Surrogate-model predictions

{"formula": "monoclinic HfO2", "sg": "P21/c", "case": "C on O's site next to W on Hf's site", "xc": "ML-HSE", "remark": "shallow levels aren't counted", "trap level Et − Ev (0/−) [eV]": 3.77}
{"formula": "α-quartz SiO2", "sg": "P3221", "case": "Br on O's site next to interstitial Cr", "xc": "surrogate HSE", "remark": "shallow levels aren't counted", "trap level Et − Ev (3+/2+) [eV]": 1.68}
{"formula": "rutile SnO2", "sg": "P42/mnm", "case": "Mn on Sn's site next to Si on Sn's site", "xc": "ML-estimated HSE", "remark": "shallow levels aren't counted", "trap level Et − Ev (3+/2+) [eV]": 0.14}
{"formula": "3C-SiC", "sg": "F-43m", "case": "vanadium (V, which isn't a vacancy) on C's site next to interstitial Cl", "xc": "ML-HSE", "remark": "shallow levels aren't counted", "trap level Et − Ev (2+/+) [eV]": 1.26}
{"formula": "diamond cubic Si", "case": "Ag–vacancy defect pair (Ag_{Si}–V_{Si})", "xc": "estimated HSE", "remark": "shallow levels aren't counted", "trap level Et − Ev (−/2−) [eV]": 1.1}
{"formula": "theta-Al2O3", "sg": "C2/m", "case": "Cd on Al's site next to F on O's site", "xc": "ML-predicted HSE", "remark": "shallow levels aren't counted", "trap level Et − Ev (+/0) [eV]": 0.4}
{"formula": "wurtzite AlN", "sg": "P63mc", "case": "Be on Al's site next to interstitial N", "xc": "surrogate HSE", "remark": "shallow levels aren't counted", "trap level Et − Ev (2+/+) [eV]": 1}
{"formula": "diamond (C)", "case": "B–Si defect pair (B_{C}–Si_{C})", "xc": "ML-HSE", "remark": "shallow levels aren't counted", "trap level Et − Ev (+/0) [eV]": 0.29}
{"formula": "monoclinic ZrO2", "sg": "P21/c", "case": "Se on O's site next to Y on Zr's site", "xc": "ML-HSE", "remark": "shallow levels aren't counted", "trap level Et − Ev (3+/+) [eV]": 1.12}
{"formula": "α-quartz GeO2", "sg": "#152", "case": "Be–Mg defect pair (Be_{Ge}–Mg_{Ge})", "xc": "surrogate HSE", "remark": "shallow levels aren't counted", "trap level Et − Ev (0/−) [eV]": 2.61}
{"formula": "HfZrO4", "sg": "Pc", "case": "Sr on Hf's site next to Zn on Zr's site, an ordered alloy", "xc": "ML-estimated HSE", "remark": "shallow levels aren't counted", "trap level Et − Ev (2−/4−) [eV]": 1.94}
{"formula": "β-Ga2O3", "sg": "C2/m", "case": "Sn on Ga's site next to interstitial Ga", "xc": "estimated HSE", "remark": "shallow levels aren't counted", "trap level Et − Ev (2+/0) [eV]": 4.18}